Please note that all values here are machine-learned estimates of the indicated method's results, not actual calculations or measurements. Some random noise has been added.

System: an interstitial Ni atom bound to a cluster of two Te substituted next to a vacancy in germanium; functional: ML-predicted HSE06; capture energy (drop in energy on adding one neutral interstitial to the neutral cluster): 2.26 eV.
Result for Ge containing the O-on-Ge substitution and a substitutional N atom as nearest neighbours, ML-predicted HSE06 level, binding energy (neutral pair relative to its separate neutral parts, positive if bound): 1.4 eV.
The ML-predicted HSE06 prediction for the defect-pair binding energy of SiGe with a single Li atom replacing Si sitting right next to interstitial Mn (remark: all defects neutral) is about 2.44 eV.
Applied to a complex of a substitutional La atom and the Ti_i defect at nearest-neighbour separation in germanium, ML-predicted HSE06 gives the neutral-pair binding energy as 2.06 eV.
ML-predicted HSE06 puts the pairwise binding energy for the Sn_Si substitutional defect with Zr occupying one Si site as its nearest neighbour in Si (Fd-3m) (remark: all defects neutral) at about 1.2 eV.
In the case of Ta at an interstitial site bound to the BeV cluster in Si, the capture energy (drop in energy on adding one neutral interstitial to the neutral cluster) from ML-predicted HSE06 is about 3.47 eV.
Property: neutral-pair binding energy (positive when the pair is more stable than its separate neutral parts); system: a single vanadium atom replacing Ge and the Ta_Ge substitutional defect on neighbouring sites in Ge (Fd-3m); ML-predicted HSE06 value: about 1.5 eV.
The capture energy (drop in energy on adding one neutral interstitial to the neutral cluster) that ML-predicted HSE06 assigns to an interstitial Fe atom added to the C2V cluster in Si is about 3.2 eV.
For a vacant site bordered by four P in substitutional positions in germanium after capturing an interstitial Ru atom, ML-predicted HSE06 gives the incremental binding energy (separate cluster and interstitial minus the combined complex, all neutral) as about 3.68 eV.
As for an interstitial Zn atom in the first coordination shell of an extra Pd atom between lattice sites in SiGe (remark: all defects neutral), the defect-pair binding energy with ML-predicted HSE06 comes out at about 0.4 eV.
The value we adopt for the ML-predicted HSE06 binding energy (neutral pair relative to its separate neutral parts, positive if bound) of the nearest-neighbour pair of the Pt_Si substitutional defect and the Zr-on-Si substitution in Si (Fd-3m) is 0.9 eV.
In the ML-predicted HSE06 description of substitutional Mn on the Si site and interstitial Ru on neighbouring sites in Si (Fd-3m) (remark: all defects neutral), the pairwise binding energy is 2.01 eV.
The ML-predicted HSE06 value of the pairing energy (isolated neutral defects minus neutral pair, positive if bound) for the nearest-neighbour configuration of Sc occupying one Si site and an interstitial Ni atom in Si is about 2.0 eV.
Using ML-predicted HSE06, we find that the neutral-pair binding energy for one O atom in an interstitial position and a single Cr interstitial in adjacent positions in the silicon lattice is about 0.2 eV.
